Surrogate-model predictions

| Formula | Space group | Case | Functional | Result |
|---|---|---|---|---|
| wurtzite GaN | P63mc | nearest-neighbor pair of interstitial H and Y replacing a Ga atom | surrogate HSE06 | binding energy with the Fermi level at mid-gap 0.54 eV |
| cubic diamond (C) | - | complex of a Zr_C substitution and interstitial Li | ML-estimated HSE06 | complex binding energy for total charge +1 1.04 eV |
| fluorite CeO2 | - | Ca substituting for Ce paired with Si on the O sublattice at nearest-neighbour distance | ML-predicted HSE06 | binding energy in the neutral charge state 4.16 eV |
| α-Al2O3 | - | Fe_Al substitution next to a Co_i interstitial | surrogate HSE06 | stabilization energy of the pair in Fe_Al(-1) + Co_i(+1) → Fe_Al–Co_i(0) 1.18 eV |
| m-ZrO2 | - | first-neighbour pair formed by a single In atom replacing Zr and one S atom in place of a host O atom | ML-HSE06 | neutral complex dissociation energy 1.62 eV |
| monoclinic HfO2 | - | extra, interstitial F atom beside a Cu atom at an interstitial site | ML-HSE06 | binding energy (positive if they attract) (Cu_i(+2) + F_i(-1) → Cu_i–F_i(+1)) 0.86 eV |
| tetragonal SrTiO3 | - | Al replacing a Ti atom next to Li on the Ti site | ML-estimated HSE06 | association energy for Al_Ti(-1) + Li_Ti(-3) → Al_Ti–Li_Ti(-4) -0.18 eV |
| α-quartz SiO2 | - | C_i-Li_i pair | ML-predicted HSE06 | binding energy with pair and constituents neutral 3.95 eV |
| cubic In2O3 | - | Br occupying one O site next to the K interstitial | estimated HSE06 | binding energy of the +2 complex -0.27 eV |
| rock-salt MgO | - | vacancy of Mg next to interstitial Cu | ML-HSE06 | binding energy (positive if they attract) (between neutral defects) 10.16 eV |
| B4 ZnO | - | Sc on Zn's site next to interstitial Ni | estimated HSE06 | complex binding energy for total charge +3 -1.16 eV |
| HfSiO4 | I41/amd | Be on Si's site next to interstitial K | ML-predicted HSE06 | binding energy (positive if they attract) (Fermi level at the valence band's top) 0.5 eV |
| 4H-SiC | P63mc | Ag_C-P_C pair | estimated HSE06 | binding energy for Ag_C(-3) + P_C(+1) → Ag_C–P_C(-2) 0.99 eV |
| beta-Ga2O3 | C2/m | V_Ga vacancy paired with a vacant gallium site | estimated HSE06 | binding energy at E_F = the conduction band's bottom -1.83 eV |
| anatase TiO2 | - | nearest-neighbour configuration of interstitial C and I substituting for O | surrogate HSE06 | binding energy with the Fermi level at the conduction band's bottom 0.24 eV |
| fluorite CaF2 | - | C on Ca's site next to Sn on Ca's site | estimated HSE06 | complex binding energy for total charge -6 1.05 eV |
| CuAu-I ordered InGaAs2 | P-4m2 | nearest-neighbour pair of Ti occupying one Ga site and one C atom in place of a host Ga atom, an ordered alloy | ML-estimated HSE06 | complex binding energy with E_F at the valence band's top -0.22 eV |
| diamond cubic Si | Fd-3m | Ag on Si's site next to interstitial Mn | ML-estimated HSE06 | binding energy (positive if they attract) (Ag_Si(0) + Mn_i(+2) → Ag_Si–Mn_i(+2)) 1.08 eV |
| rutile GeO2 | - | Li_Ge substitutional defect as a nearest neighbour of N on the O sublattice | ML-predicted HSE06 | charge-neutral pair binding energy 2.21 eV |
| wurtzite AlN | P63mc | Te on N's site next to Y on Al's site | ML-predicted HSE06 | binding energy (Fermi level at the conduction band's bottom) 0.55 eV |
| zinc-blende GaAs | - | tellurium in place of one arsenic atom paired with interstitial potassium | ML-estimated HSE06 | charge-conserving binding energy for Te_As(+1) + K_i(+1) → Te_As–K_i(+2) -0.33 eV |
| zinc-blende InP | F-43m | first-neighbour pair formed by W substituting for In and the H_i defect | estimated HSE06 | energy released by the reaction W_In(+1) + H_i(+1) → W_In–H_i(+2) 0.46 eV |
| rutile SnO2 | - | S_O-Sn_i complex | ML-predicted HSE06 | E_B (neutral) 0.49 eV |
| zinc-blende CdTe | - | one Hf atom in place of a host Cd atom directly beside the Be-on-Cd substitution | ML-HSE06 | binding energy, neutral complex from neutral partners 0.09 eV |